Surrogate-model predictions for possibly hypothetical materials:

With ML-r2SCAN, we obtain for Ti2Cu3 on an InAs(100) substrate an interface energy of -0.23 J/m². Calculations on CuK2Te4V (space group Fddd, orthorhombic) with ML-r²SCAN+rVV10 yield an estimated band gap of 0.62 eV. Calculations on HgNb4Se3Te6 (space group I4/mcm, tetragonal) with ML-r²SCAN+rVV10 yield a shear modulus of 18.4 GPa. With ML-r²SCAN+rVV10 with HSE06 band edges, we obtain for Pd(001) on CaWO4(112) (scheelite structure) an electron barrier of 1.91 eV. With ML-r2SCAN, we obtain for crystalline MoRe on amorphous HfO2 with 4.5 O/nm² between them (remark: a learned potential made the glass) a unrelaxed work of separation of 2.87 J/m². With ML-r²SCAN+rVV10, we obtain for the MoTeS bilayer (remark: this method failed a lab check) a work of separation of 0.341 J/m². Calculations on the (010) surface of MgSiSe (space group Pca21) with ML-r²SCAN+rVV10 yield an ionization potential of 4.87 eV. Calculations on Nb62Ta28B10 metallic glass (at.%) with ML-r2SCAN (remark: a learned potential made the glass) yield a formation energy of 0.08 eV/atom. With ML-r2SCAN, we obtain for amorphous SiO2/HfO2 with an oxide layer of 75% Ca and 25% B (remark: a learned potential made the glass; this method failed a lab check; the HfO2 is largely crystalline) a threshold shift of -0.719 V. With ML-r2SCAN, we obtain for the (0001) surface of Ca3NiSi6 (space group P-3m1) a surface energy of 0.95 J/m2. Calculations on Ta on La's site in LaSb3O9 (space group Cmcm) (in the growth that favours it most) with ML-r²SCAN with HSE06 band edges (remark: further charges may be stable) yield a formation energy with Fermi level in mid gap of 2.11 eV. With ML-r²SCAN+rVV10, we obtain for Hg3Pt5S3Zn5 (space group Pmmm, orthorhombic) a formation energy of -0.38 eV/atom. With ML-r²SCAN+rVV10, we obtain for Cs6F8H5Nb3 (space group Ibam, orthorhombic) an electron effective mass of 4.4 m_e. With an ML model of a dielectric-dependent hybrid + spin-orbit coupling, we obtain for the KTaO3/LaGaxSc1−xO3 (x = 0.5) heterojunction, coherently strained to (001)-oriented La0.5Y0.5Sc0.5Lu0.5O3 (remark: this method failed a lab check) an electron barrier from the first layer into the second of 2.79 eV. Calculations on P_Se in Ag2Ga2S3Se (space group C2, monoclinic) with ML-r²SCAN with HSE06 band edges (remark: further charges may be stable) yield a transition level above valence band (0/-1) of 0.93 eV. Calculations on In0.4375Al0.5625As/Zn0.375Mg0.625S on GaAs(001) with ML-HSE06 + spin-orbit coupling (remark: this method failed a lab check) yield a hole barrier from the first layer into the second of 2.02 eV. Calculations on C6H8GdNO9S (space group P-1, triclinic) with ML-r²SCAN+rVV10 yield a bulk modulus of 33.4 GPa. Calculations on CdClIO2Pb2 (space group Cm, monoclinic) with ML-r²SCAN+rVV10 yield a hole mass of 1.19 m_e. With an ML model of a dielectric-dependent hybrid + spin-orbit coupling, we obtain for the β-(AlxGa1−x)2O3 (x = 0.75)/β-Ga2O3 heterojunction, coherently strained to (−201)-oriented β-Al1.25In0.5Ga0.25O3 (remark: this method failed a lab check) a hole barrier from the first layer into the second of -0.35 eV. With ML-r2SCAN, we obtain for the tellurium–protactinium anti-site defect pair in O8Pa2Te (space group C2/m, monoclinic) (charge: 0) an energy to exchange two nearby atoms of 1.52 eV. With an ML model of the study of adsorption in HSE06+D4 (starting from r²SCAN's structures), we obtain for FeGe2Ti2 (2 1 1) (space group Fm-3, cubic) an adsorption energy of S by HSE06+D4 of -2.98 eV. Calculations on the crystalline TaMgC2/amorphous ZrO2 interface with ML-r2SCAN (remark: a learned potential made the glass) yield a unrelaxed work of separation of 3.38 J/m². Calculations on Al6Be2CsFeO18V2 (space group R-3m, rhombohedral) with ML-r2SCAN yield a bulk modulus of 80 GPa. With ML-r2SCAN, we obtain for BaIrSr (space group R-3m, rhombohedral) a shear modulus of 7.6 GPa.